Machine-learning estimates, not calculations

Ti9Se2(100) (Pbam)/Ag(110) (Fm-3m) by ML-estimated r2SCAN+rVV10 → work of separation per unit area 2.74 J/m^2
Ti2Se(110) (Pnnm)/Tl(0001) (P6_3/mmc) by ML-estimated r2SCAN+rVV10 → work of separation per unit area 1.83 J/m^2
Zr(10-11) (P6_3/mmc)/Ca2AsI(0001) (R-3m) by ML-estimated r2SCAN+rVV10 (remark: this method failed a lab check: work of separation) → work of separation per unit area 0.75 J/m^2
I4/mcm Co2B(110) on P42/mnm TaO2(110) by ML-estimated r2SCAN+rVV10 → work of separation per unit area 2.46 J/m^2
Na(100) (Im-3m)/TaO2(100) (P4_2/mnm) by ML-estimated r2SCAN+rVV10 → work of separation per unit area 0.89 J/m^2
GaAs(111)B (F-43m)/WS2(0001) (P6_3/mmc) by ML-estimated r2SCAN+rVV10 → work of separation per unit area 0.28 J/m^2
AlB2(10-11) (P6/mmm)/YGa2(10-11) (P6/mmm) by ML-estimated r2SCAN+rVV10 → work of separation per unit area 1.83 J/m^2
W(100) (Im-3m)/CuAl(10-1) (C2/m) by ML-estimated r2SCAN+rVV10 → work of separation per unit area 4.42 J/m^2